These calculated values have been blurred a little, so none is exact.

Note that the approximate HSE06 hybrid DFT complex binding energy ((K_Sn-N_O)[2−] formed from K_Sn[−] + N_O[−], energy cost of separating the pair) for the (K_Sn–N_O) defect complex in alpha-SnO is about -0.99 eV.
According to approximate HSE06 hybrid DFT, the complex binding energy (EF at the CBM, energy cost of separating the pair) for Sn on Ge's site next to interstitial F in diamond-cubic Ge (Fd-3m) equals about 0.41 eV.
For a system consisting of the (As_B–Be_B) defect complex in cubic BAs (F-43m, cubic), the approximate HSE06 hybrid DFT complex binding energy (EF at the VBM, energy cost of separating the pair) is 0.85 eV.
Within approximate r2SCAN meta-GGA, the complex binding energy ((Al_Si-S_O)[+] formed from Al_Si[0] + S_O[+], energy cost of separating the pair) for the (Al_Si–S_O) defect complex in alpha-quartz SiO2 (P3221, trigonal) comes to about 1.4 eV.
Checked the approximate HSE06 hybrid DFT complex binding energy (EF at midgap, energy cost of separating the pair) for the (Zr_Hf–v_O) defect complex in m-HfO2 and got about -0.04 eV.
In the approximate HSE06 hybrid DFT description of the (Be_In–C_P) defect complex in InP (remark: Be_In–C_P(+3) has rearranged away from the named sites), the complex binding energy (EF at the VBM, energy cost of separating the pair) is 0.68 eV.
For a system consisting of the (Mg_C–Si_C) defect complex in cubic C (Fd-3m, cubic), the approximate r2SCAN meta-GGA complex binding energy ((Mg_C-Si_C)[+] formed from Mg_C[+] + Si_C[0], energy cost of separating the pair) is 1.4 eV.
Density functional theory with approximate r2SCAN meta-GGA puts the complex binding energy ((B_Si-F_O)[2−] formed from B_Si[−] + F_O[−], energy cost of separating the pair) for the (B_Si–F_O) defect complex in zircon-type HfSiO4 (remark: the host may rearrange around F_O(-1)) at about -0.22 eV.
If approximate HSE06 hybrid DFT is used for the (C_O–Ga_In) defect complex in bixbyite In2O3 (remark: the host may rearrange around C_O(+4)), the resulting complex binding energy ((C_O-Ga_In)[4+] formed from C_O[4+] + Ga_In[0], energy cost of separating the pair) is 1.0 eV.
The predicted complex binding energy ((F_O-v_O)[0] formed from F_O[0] + v_O[0], energy cost of separating the pair) for the (F_O–v_O) defect complex in wurtzite BeO, using approximate r2SCAN meta-GGA, is about 1.29 eV.
